Properties predicted by machine learning (not simulated directly):

ML-HSE06 with spin–orbit coupling predicts that the Al0.3125Ga0.6875P/Zn0.8125Mg0.1875S0.125Se0.875 heterojunction grown on GaAs(001) (remark: this method failed a lab check) has an electron barrier from the first layer into the second of 0.1 eV.

ML-HSE06 with spin–orbit coupling predicts that the In0.1875Al0.125Ga0.6875As/Al0.3125Ga0.6875As heterojunction grown on InP(001) (remark: this method failed a lab check) has an electron barrier from the first layer into the second of 0.3 eV.

ML-HSE06 with spin–orbit coupling gives the Zn0.625Mg0.375S0.9375Te0.0625/Ge heterojunction grown on Si0.1875Ge0.8125(001) (remark: this method failed a lab check) an electron barrier from the first layer into the second of -0.2 eV.

ML-HSE06 with spin–orbit coupling gives the GaSb/In0.8125Al0.1875P heterojunction grown on GaAs(001) (remark: this method failed a lab check) an electron barrier from the first layer into the second of 0.0 eV.

ML-HSE06 with spin–orbit coupling predicts that the Hg0.0625Mg0.9375S/In0.875Ga0.125P heterojunction grown on GaAs(001) (remark: this method failed a lab check) has an electron barrier from the first layer into the second of -0.4 eV.

ML-HSE06 with spin–orbit coupling predicts that the In0.3125Ga0.6875As/Al0.375Ga0.625As0.9375P0.0625 heterojunction grown on InP(001) (remark: this method failed a lab check) has an electron barrier from the first layer into the second of 0.6 eV.

ML-HSE06 with spin–orbit coupling predicts that the InAs/In0.4375Ga0.5625Sb heterojunction grown on InP(001) (remark: this method failed a lab check) has an electron barrier from the first layer into the second of 0.8 eV.

ML-HSE06 with spin–orbit coupling predicts that the AlAs/Zn0.375Cd0.625S0.9375Se0.0625 heterojunction grown on GaAs(001) (remark: this method failed a lab check) has an electron barrier from the first layer into the second of -0.6 eV.

ML-HSE06 with spin–orbit coupling gives the GaAs/In0.625Al0.375P heterojunction grown on Ge(110) (remark: this method failed a lab check) an electron barrier from the first layer into the second of 0.2 eV.

ML-HSE06 with spin–orbit coupling predicts that Si0.125Ge0.875/GaP on GaAs(001) (remark: this method failed a lab check) has an electron barrier from the first layer into the second of -0.1 eV.

ML-HSE06 with spin–orbit coupling predicts that the In0.75Ga0.25As0.75Sb0.25/In0.9375Al0.0625As0.5Sb0.5 heterojunction grown on GaSb(001) (remark: this method failed a lab check) has an electron barrier from the first layer into the second of 0.3 eV.

ML-HSE06 with spin–orbit coupling predicts that the In0.0625Al0.9375As0.6875P0.3125/In0.375Ga0.625P heterojunction grown on GaAs(001) (remark: this method failed a lab check) has an electron barrier from the first layer into the second of 0.2 eV.